ML estimates for possibly hypothetical materials (not simulated directly):

ML-r²SCAN gives the (01-12) surface of Sc4GaS5 (R-3m) a workfunction of 3.6 eV.